Estimated by a model fitted to DFT

Calculations on a nearest-neighbor Se_Te–Si_Zn pair in cubic ZnTe with ML-predicted HSE06 yield a complex binding energy for (Se_Te-Si_Zn)[2+] from Se_Te[0] + Si_Zn[2+] (energy released on pairing) of 0.09 eV.